Estimates, from a fitted model

ML-estimated lattice constant of KNa3Se2 [P-3m1] at 300 K: 5.06 Å
If I recall correctly, CdAg2GeSe3.79S0.21 (I-42m) has an ML-estimated lattice constant a of 0.5101 nm.
Recall that the ML-estimated unit-cell parameter a of Cu3AuSe2 (space group I4_132) is 9.41 Å.